Estimated by a model fitted to DFT

crystal & space group & system & method & migration barrier [eV] \\
\hline
C & Fd-3m & Sb migration by the vacancy mechanism, diamond-cubic, on C's site, paired with a vacancy of C, charge +1 & estimated r²SCAN & 10.63 \\